Sc5Si3 on Si(111), with segregated Bi by ML-r2SCAN with HSE06 band edges (remark: this method failed a lab check) => Schottky barrier Φn 0.20 eV
Au2Ga on Si(111) by ML-r2SCAN with HSE06 band edges (remark: this method failed a lab check) => Schottky barrier Φn 0.77 eV
HfPt3 on top of Ge(110) by ML-r2SCAN with HSE06 band edges (remark: this method failed a lab check) => Schottky barrier Φn 0.55 eV
Fe3Si on Si(001), with segregated Er by ML-r2SCAN with HSE06 band edges (remark: this method failed a lab check; 4f levels left out) => Schottky barrier Φn 0.32 eV
Zr5Pb3 on top of AlN(0001) by ML-r2SCAN with HSE06 band edges (remark: this method failed a lab check) => Schottky barrier Φn 2.19 eV
ErPt2 on β-Ga2O3(001) by ML-r2SCAN with HSE06 band edges (remark: this method failed a lab check; 4f levels left out) => Schottky barrier Φn 0.07 eV
Ta5Sb4 on Ge(111) by ML-r2SCAN with HSE06 band edges (remark: this method failed a lab check) => Schottky barrier Φn 0.63 eV
VZn3 on 6H-SiC(000-1) by ML-r2SCAN with HSE06 band edges (remark: this method failed a lab check) => Schottky barrier Φn 1.46 eV
IrGa on top of diamond(001) by ML-r2SCAN with HSE06 band edges (remark: this method failed a lab check) => Schottky barrier Φn 4.68 eV
Ta3B4 on AlGaAs2(001) by ML-r2SCAN with HSE06 band edges (remark: this method failed a lab check) => Schottky barrier Φn 0.92 eV
RhIn on Ga2AsSb(001) by ML-r2SCAN with HSE06 band edges (remark: this method failed a lab check) => Schottky barrier Φn 0.16 eV
ZrOs on top of ZnTe(001) by ML-r2SCAN with HSE06 band edges (remark: this method failed a lab check) => Schottky barrier Φn 1.11 eV